Learned estimates of DFT results for possibly hypothetical materials (not calculations)

Formula	Space group	System	Theory	Remark	Result
V	Im-3m	dilute Y solute	ML-r2SCAN	-	heat of solution from its element 2.6 eV
calcium metagermanate	C2/c, no. 15	Ge_i	ML-HSE06	further charges may be stable	transition level above valence band (+1/0) 3.9 eV
LaNb deposited on amorphous HfO2	-	-	ML-r2SCAN	a learned potential made the glass; this method failed a lab check	effective work function 3.3 eV
Ba(110)/TaC(110) (rock salt type) interface	-	-	ML-r2SCAN+rVV10	this method failed a lab check	work of separation 2.6 J/m²
ordered Mg0.75Cd0.25O(010) surface	Cm, no. 8	from the bulk band edges	ML-r2SCAN+U	-	ionization potential 5.8 eV
Rh3Si deposited on amorphous HfO2	-	-	ML-r2SCAN	a learned potential made the glass; this method failed a lab check	effective work function 4.5 eV
Ba3InSe4Br	I4/mcm	-	ML-r2SCAN+rVV10	-	hole mass 1.1 m_e
strontium monoselenide	Fm-3m, no. 225	As_Se	ML-DD-RSH-CAM	further charges may be stable	transition level above valence band (0/-1) 1.7 eV
Zn2GeO4	R-3	V on Ge's site	an ML model of the study of a defect (r2SCAN, against HSE06's band edges)	further charges may be stable	defect's formation energy in mid-gap, under the growth that favours it -0.7 eV
amorphous Sn49Co27Si16In8 oxide	-	-	ML-r2SCAN with HSE06's shift	a learned potential made the glass; this method failed a lab check	predicted Tauc gap 2.9 eV
FeCo2Ga contact on AlGaN2(0001)	-	-	ML-r2SCAN with HSE06 band edges	this method failed a lab check	electron barrier 1.8 eV
AlAs2CsO7	P2_1/c, no. 14	-	ML-r2SCAN	-	shear modulus 43 GPa
ordered Hg0.25Zn0.75Se	Pmn2_1, no. 31	Fe_Zn, under the most favorable growth conditions for the defect	ML-r2SCAN+rVV10 with HSE06 band edges	further charges may be stable	formation energy with Fermi level in mid gap 0.2 eV
CuAu(101)/Si3N4(10−10) (β-silicon nitride structure) interface	-	-	ML-r2SCAN+rVV10 with HSE06 band edges	-	electron barrier 3.9 eV
RbW2O5(AsO4)	P212121	As on W's site, in the growth that favours it most	ML-r2SCAN with HSE06 band edges	further charges may be stable	formation energy with Fermi level in mid gap 1.5 eV
Na2CdTeS	P3m1	Cd on Na's site, in the growth that favours it most	ML-r2SCAN+rVV10 with HSE06 band edges	further charges may be stable	formation energy with Fermi level in mid gap 0.3 eV
Ag2MgSnTe4	I-4	Mn on Sn's site	ML-r2SCAN with HSE06 band edges	further charges may be stable	transition level above valence band (0/-1) 0.4 eV
Lu2N3Zr5(01-12) surface	R-3m, no. 166	-	ML-r2SCAN	-	work function 3.3 eV
VNi3 contact on O-terminated diamond(001)	-	-	ML-r2SCAN with HSE06 band edges	this method failed a lab check	electron barrier 3.1 eV
gallium monophosphide	P6_3mc, no. 186	O_P	ML-HSE06	further charges may be stable	transition level above valence band (+1/0) 1.2 eV
Br3FMnTl2	Immm, no. 71	-	ML-r2SCAN+U+rVV10	-	predicted band gap 2.9 eV
FeWO4F	C2/c	-	ML-r2SCAN+U	-	predicted band gap 3.0 eV
ZrV2Cr2SeO12	C2/m	-	ML-r2SCAN+U	-	predicted band gap 1.5 eV
a-As–Sb–Se–S (14 at.% As, 10 at.% Sb, 4 at.% Se and 72 at.% S)	-	-	ML-r2SCAN+D3	a learned potential made the glass	formation energy 0.0 eV/atom
MnSe4Sn	Fm-3c, no. 226	-	ML-r2SCAN+rVV10	without LO-TO splitting	top optical phonon 262 cm⁻¹
Co2Si(001) (Pnma) grown on MgCu2(100) (Fd-3m)	-	-	ML-r2SCAN+rVV10	this method failed a lab check	work of separation 3.3 J/m²
BaMg2As2(0001) (P-3m1) grown on HfO2(100) (P4_2/nmc)	-	-	ML-r2SCAN+rVV10	this method failed a lab check	work of separation 1.4 J/m²
MnRhAs2	Pmn21	-	ML-r2SCAN	-	plasma frequency 3.3 eV
IrO3Sc	R-3c, no. 167	temperature: 300	ML-r2SCAN	-	mean lattice thermal conductivity with one isotope of each element at 300 K by the Boltzmann equation in r2SCAN 20 W/(m K)
Nb2PtS7	C2/m	-	ML-r2SCAN	-	bulk modulus 37 GPa
Zr2S	P4/nmm	-	ML-r2SCAN	without LO-TO splitting	top optical phonon 312 cm⁻¹
amorphous Si96Nb4 oxynitride with 65% N	-	-	ML-r2SCAN+rVV10	a learned potential made the glass	Young's modulus 192 GPa